{"formula": "SrCd2P2", "sg": "P-3m1", "xc": "ML-HSE06 hybrid DFT", "electronic permittivity": 9.2}